Surrogate-model predictions

Ni migration by the interstitial mechanism in SrTiO3 (I4/mcm) (tetragonal, charge +3) was studied in ML-estimated r²SCAN, where its migration barrier equals 1.59 eV.
Within ML-predicted HSE, Ru migration by the interstitial mechanism in In2O3 (Ia-3) (bixbyite, charge +1) is found to have a migration barrier of 1.59 eV.
Diffusion of the Re_Si-V_Si complex in cubic elemental silicon (Si) (Fd-3m, #227) (diamond-cubic, charge state +1) was studied in ML-estimated r²SCAN, where its migration barrier equals 2.04 eV.
P_i diffusion in tetragonal titanium(IV) oxide (TiO2) (P4_2/mnm, #136) (rutile, charge state +3) was studied in surrogate HSE, where its migration barrier equals 1.3 eV.
Within ML-predicted HSE, Cu_i diffusion in trigonal lanthanum sesquioxide (La2O3) (P-3m1, #164) (hexagonal, charge state 0) is found to have a migration barrier of 0.5 eV.
Within ML-r²SCAN, Se migration by the vacancy mechanism in Al2O3 (C2/m) (θ-phase, on O's site, paired with a vacancy of O, charge 0) is found to have a migration barrier of 4.32 eV.
Within ML-predicted r²SCAN, diffusion of the Ta_Si-V_Si complex in cubic cobalt disilicide (CoSi2) (Fm-3m, #225) (fluorite-type) is found to have a migration barrier of 2.06 eV.
Au migration by the interstitial mechanism in BAs (F-43m) (zinc-blende, charge -1) was studied in ML-estimated r²SCAN, where its migration barrier equals 1.19 eV.
Within ML-estimated r²SCAN, Ge_i diffusion in cubic yttrium aluminium garnet (Y3Al5O12) (Ia-3d, #230) (garnet, charge state +4) is found to have a migration barrier of 1.47 eV.
Within ML-estimated r²SCAN, He migration by the interstitial mechanism in AlAs (F-43m) (zinc-blende, charge 0) is found to have a migration barrier of 0.88 eV.
W migration by the interstitial mechanism in HfO2 (Pca21) (polar orthorhombic, charge +1) was studied in surrogate HSE, where its migration barrier equals 2.71 eV.
Interstitial vanadium diffusion in hexagonal carborundum (SiC) (P6_3mc, #186) (4H, charge state 0) was studied in ML-r²SCAN, where its migration barrier equals 2.81 eV.